Within ML-r2SCAN+rVV10, ordered Na0.375Li0.625Br (R-3m) is found to have a conduction-band effective mass of 0.34 mₑ.
Within ML-r²SCAN, Ca3TiMoO8 (R3m) is found to have an effective hole mass of 4.0 mₑ.
Within ML-r2SCAN+U, Ba3Cr2O7 (P1) is found to have a conduction-band effective mass of 20.7 mₑ.
Within ML-r2SCAN+rVV10, Ru2Ca3Sb4 (Fm-3m) is found to have an E_f of -0.58 eV per atom.
Interstitial H in CuInO2 (P63/mmc) (in the growth that favours it most) was studied in ML-r2SCAN with HSE06 band edges (remark: further charges may be stable), where its energy of defect formation with the Fermi level at the gap centre equals 1.44 eV.
Within ML-r2SCAN+rVV10, the (102) surface of CuZn2AlS4 (I-42m) (from the bulk band edges) is found to have a valence band maximum below the vacuum level of 5.71 eV.
The (2 1 3) surface plane of Mn2TiAu (I4/mmm) was studied in ML-r²SCAN, where its E_vac − E_F equals 3.95 eV.
Sr2MgSnSe4 (P2/m) was studied in ML-r2SCAN+rVV10, where its effective hole mass equals 0.56 mₑ.
PdSi/AlAs(110) was studied in ML-r²SCAN, where its γ_int equals 0.86 J/m2.
Within ML-r2SCAN+U and HSE06, CaLaInRuO6 (Pc) is found to have an optical permittivity ε_opt of 4.95.
Within ML-r2SCAN with HSE06 band edges, a Mg dopant on a Cu site (Mg(Cu)) in alpha-cuprous aluminum tetrachloride (under the most favorable growth conditions for the defect) (remark: further charges may be stable) is found to have an energy of defect formation with the Fermi level at the gap centre of 2.19 eV.
Within ML-r2SCAN+rVV10, PtAs2S6 (C2) (absolute temperature 300 K) is found to have a lattice thermal conductivity κ_pure of isotopically pure material of 9.1 W m⁻¹ K⁻¹.
Within ML-r2SCAN+rVV10 with HSE06 band edges, Pnma LaLuO3(001) on R-3c InF3(01-12) is found to have a hole barrier from LaLuO3 into InF3 of 3.82 eV.
a-S60Sb40 was studied in ML-HSE06 (remark: a learned potential made the glass), where its predicted band gap E_g excluding band-tail states equals 2.27 eV.
Within ML-HSE06, V on Bi's site in Ti2Ni2AlBi (I-42d) (remark: further charges may be stable) is found to have a (0/-) acceptor level above the valence band of 0.26 eV.
Within ML-HSE06, Ca on Zr's site in ZrF4 (P21/c) (remark: further charges may be stable) is found to have a (0/-) acceptor level above the valence band of 1.47 eV.